# Values estimated by a neural network for real and hypothetical materials

HfIr2 (Cmcm); ML-r2SCAN; electron-phonon resistivity at 300 K: 22 μΩ-cm
ScNi2CuO2 (Cmmm); ML-r2SCAN; electron-phonon resistivity at 300 K: 22 μΩ-cm
AgBi5Te2 (P-3m1); ML-r2SCAN; electron-phonon resistivity at 300 K: 88 μΩ-cm
Pd5Pt2Al (Pbam); ML-r2SCAN; electron-phonon resistivity at 300 K: 19 μΩ-cm